Estimates for ideal, clean interfaces

## Rh(111) grown on Hf5Ge3(0001)
surrogate r²SCAN+rVV10 results
ideal work of separation (W_sep): 4.5 J m⁻²

## F-43m BeS(110) on I4/mmm Ba2SnO4(001)
surrogate r²SCAN+rVV10 results
ideal work of separation (W_sep): 0.4 J m⁻²

## Te2SO7(010) grown on CaMg2Sb2(10-11)
surrogate r²SCAN+rVV10 results
ideal work of separation (W_sep): 0.4 J m⁻²

## Na2S(111) grown on MgF2(100)
surrogate r²SCAN+rVV10 results
ideal work of separation (W_sep): 0.3 J m⁻²

## Rh(111) grown on Mo3Al2C(100)
surrogate r²SCAN+rVV10 results
ideal work of separation (W_sep): 4.9 J m⁻²

## V3S(110) grown on YB12(110)
surrogate r²SCAN+rVV10 results
ideal work of separation (W_sep): 3.6 J m⁻²

## rhombohedral Al2O3(01-12) grown on Ba4As2O(101)
surrogate r²SCAN+rVV10 results
ideal work of separation (W_sep): 0.8 J m⁻²

## Dy(0001) grown on NbRh3(111)
surrogate r²SCAN+rVV10 results
ideal work of separation (W_sep): 3.9 J m⁻²